Estimated by a model fitted to DFT

We ran surrogate HSE06 on interstitial F beside In substituting for Ge in SiGe, ordered as zinc blende (the real alloy is random) and found that its association energy for In_Ge(-1) + F_i(+1) → In_Ge–F_i(0) is 0.57 eV. We ran ML-estimated HSE06 on a nearest-neighbor pair of a Ca_Al substitution and an As_N substitution in wurtzite AlN and found that its binding energy (attraction positive) for As_N(+3) + Ca_Al(+1) → As_N–Ca_Al(+4) is 2.55 eV. We ran ML-estimated HSE06 on the C interstitial in charge state +2 in SiO2 [P3221] (α-quartz) and found that its migration energy is 1.71 eV. We ran ML-predicted HSE06 on one O atom in an interstitial position immediately neighbouring one Ni atom in an interstitial position in monoclinic HfO2 and found that its binding energy associated with Ni_i(0) + O_i(-2) → Ni_i–O_i(-2) is 0.53 eV. We ran surrogate r2SCAN on the interstitial Al atom in the +1 charge state in ZrO2 [P42/nmc] (tetragonal) and found that its activation energy for migration is 1.8 eV. When the V_Si-Co_i complex in hafnon (HfSiO4) is calculated with surrogate HSE06, the charge-conserving binding energy for v_Si(-4) + Co_i(+1) → v_Si–Co_i(-3) is 3.58 eV. We ran surrogate HSE06 on one Cr atom in an interstitial position adjacent to an extra Li atom between lattice sites in diamond-cubic Ge [Fd-3m] and found that its energy lowering upon pairing, Cr_i(+1) + Li_i(+1) → Cr_i–Li_i(+2) is 0.02 eV. We ran surrogate HSE06 on Cr migration by the interstitial mechanism in ZnSe [F-43m] (zinc-blende, charge +1) and found that its activation energy for migration is 0.51 eV. When substitutional In on the Al sublattice paired with P at an Al site in θ-Al2O3 is calculated with ML-HSE06, the equilibrium binding energy at the valence band's top is 0.03 eV. We ran estimated HSE06 on Cl on C's site next to a vacancy of Si in 3C-SiC and found that its neutral binding energy is 5.89 eV. When the V_N-Cl_i pair in cubic BN is calculated with ML-HSE06, the fixed-charge binding energy for v_N(+1) + Cl_i(-1) → v_N–Cl_i(0) is 4.76 eV. We ran ML-HSE06 on Mo at a site normally held by W and the Mo-on-W substitution on neighbouring sites in 2H-WS2 [P63/mmc] and found that its binding energy of the neutral pair is -0.17 eV. We ran surrogate HSE06 on the P_N-O_i pair in wurtzite GaN (remark: shallow levels aren't counted) and found that its transition level above valence band (+2/0) is 0.98 eV. We ran ML-predicted HSE06 on Te on the O sublattice with substitutional Ta on the Ti site as its nearest neighbour in rutile TiO2 and found that its stabilization energy of the pair in Ta_Ti(+1) + Te_O(0) → Ta_Ti–Te_O(+1) is -0.02 eV. When interstitial Sb diffusion in BAs [F-43m] (zinc-blende, charge +3) is calculated with ML-estimated r2SCAN, the hopping barrier for long-range diffusion is 2.58 eV. We ran ML-estimated HSE06 on Ta occupying one Zn site with the Ge-on-Zn substitution as its nearest neighbour in ZnTe [F-43m] (remark: shallow levels aren't counted) and found that its ε(+1/0) referenced to the valence band edge is 1.71 eV.